Formula	Method	Remark	Result
a-GaGeSbS (atomic ratio Ga:Ge:Sb:S = 6:29:15:50)	ML-DFT-HSE06	a learned potential made the glass	predicted gap without tail states 1.99 eV
a-Ta16.3Si14.3Ti2.7O50.7N16	ML-DFT-r2SCAN	a learned potential made the glass	predicted gap with tail states 2.42 eV
a-La21.5Si14.2Ti4.9O38.1N21.4	ML-DFT-r2SCAN	a learned potential made the glass	predicted gap with tail states 2.68 eV
a-GaGeSiSe (atomic ratio Ga:Ge:Si:Se = 5:37:29:29)	ML-r2SCAN+D3	a learned potential made the glass	predicted gap without tail states 1.45 eV